Machine-learning estimates, not calculations

formula & method & remark & work of separation [J/m²] \\
\hline
AuSn (0001) deposited on bcc W (110) & ML-estimated r²SCAN+rVV10 & - & 3.25 \\
LiGa (111) deposited on RuO$_2$ (100) & ML-estimated r²SCAN+rVV10 & - & 2.6 \\
I4/mmm In(001) on P-3m1 CaCd2Sb2(0001) & ML-estimated r²SCAN+rVV10 & this method failed a lab check: work of separation & 0.74 \\
Pnma NiGe(011) on R-3m Sr3P2O8(01-15) & ML-estimated r²SCAN+rVV10 & this method failed a lab check: work of separation & 0.77 \\
Pm-3m AuZn(111) on Fm-3m NdTe(100) & ML-estimated r²SCAN+rVV10 & - & 1.51 \\
Fm-3m Rb2TeCl6(100) on Fm-3m CsH(100) & ML-estimated r²SCAN+rVV10 & - & 0.23 \\
Pm-3m YMg(111) on Pnma ZrPtGe(100) & ML-estimated r²SCAN+rVV10 & - & 2.97 \\
Al (100) deposited on TmIn$_3$ (100) & ML-estimated r²SCAN+rVV10 & - & 1.8 \\
V$_3$Sn (110) deposited on Ag (111) & ML-estimated r²SCAN+rVV10 & - & 2.83 \\
GaAs (100) deposited on XeF$_2$ (101) & ML-estimated r²SCAN+rVV10 & - & 1.13 \\
Ti (10$\bar{1}$1) deposited on Ge (111) & ML-estimated r²SCAN+rVV10 & this method failed a lab check: work of separation & 2.95 \\
Fm-3m Au(111) on Pnma CaTiO3(010) & ML-estimated r²SCAN+rVV10 & this method failed a lab check: work of separation & 0.9 \\